This document contains no calculations or measurements, only machine-learned estimates of what each named method would give. Some random noise has been added.

Turning to a defect pair in θ-Al2O3 with the W_i defect next to the Ni-on-Al substitution, the ML-estimated HSE06 binding energy (energy released when two neutral defects form a neutral pair) amounts to about 5.7 eV.
For a single Cd atom replacing Mo and Ru at a site normally held by Mo on neighbouring sites in monolayer MoSe2, we find the ML-estimated HSE06 complex binding energy (sum of the two neutral formation energies minus that of the neutral pair) to be 1.3 eV.
For a single Zr interstitial in the first coordination shell of an interstitial Sc atom in hafnon, HfSiO4, ML-estimated HSE06 gives the pair binding energy (neutral charge states, negative if unbound) as -0.1 eV.
Evaluating the defect binding energy (pair and separate parts all uncharged, positive means bound) for an extra Al atom between lattice sites directly beside the Sb_O substitutional defect in hafnon, HfSiO4 with ML-estimated HSE06 gives 4.0 eV.
